# Surrogate-model predictions for known or invented materials

Calculations on monoclinic ordered Ba₀.₅Sr₂.₅As₂ (C2/m) (300 K) with ML-r²SCAN+rVV10 yield a monoisotopic lattice thermal conductivity of 0.90 W/m-K.
With ML-r2SCAN, we obtain for Cd10AuSe2S9 (C2) a predicted bandgap of 0.07 eV.
With ML-r2SCAN, we obtain for TaSi₂ on c-BN(001) a γ_int of 4.26 J/m².
Calculations on the CdC₄N₂H₄Cl₂ homobilayer with ML-r²SCAN+rVV10 (remark: this method failed a lab check) yield a W_sep of 0.323 J/m².
Calculations on the 1L HfSe₂/Ru(10-11) interface with ML-r²SCAN+rVV10 with HSE06 band edges (remark: this method failed a lab check) yield an n-type barrier height of 0.29 eV.
With ML-RPBE, we obtain for the (111) surface of cubic LiMn₂Ge (Fm-3m) an oxygen adsorption energy calculated with the RPBE functional of -1.23 eV.
With ML-HSE06, we obtain for dysprosium at the cadmium position in monoclinic Cu₂CdSnSe₂S₂ (C2) (remark: further charges may be stable; 4f levels left out) an E(+/0) - E_VBM of 0.85 eV.
With ML-HSE06, we obtain for Rb3CaNp3As8 (R-3m) a predicted bandgap of 0.04 eV.
Calculations on vanadium at the zinc position in orthorhombic Y₂ZnS₄ (Pnma) with ML-HSE06 (remark: further charges may be stable) yield an E(+/0) - E_VBM of 1.89 eV.
Calculations on the (0001) surface of trigonal Cs₄Na₂GdYH₁₂ (P-3m1) with ML-r2SCAN yield a VBM depth below vacuum of 3.36 eV.
With ML-r²SCAN with HSE06 band edges, we obtain for a strontium-on-scandium antisite defect in orthorhombic SrSc₂S₄ (Pnma) (in the growth limit that most favours this defect) (remark: further charges may be stable) a midgap formation energy of 0.77 eV.
With ML-HSE06, we obtain for hexagonal CaN₁₂ (P6/mmm) a predicted bandgap of 5.13 eV.
With ML-r²SCAN+rVV10, we obtain for the SnPS₃ homobilayer (remark: this method failed a lab check) a W_sep of 0.241 J/m².
With ML-r²SCAN+rVV10 with HSE06 band edges, we obtain for the hexagonal NbN(10-10)/ZrSe₃(001) contact (remark: this method failed a lab check) an n-type barrier height of 0.68 eV.
Calculations on the (0001) surface of Hf4C3N (R-3m) with ML-r2SCAN yield a specific surface energy of 3.07 J/m².
Calculations on zircon-type dysprosium arsenate with ML-r2SCAN yield a mh* of 3.3 m₀.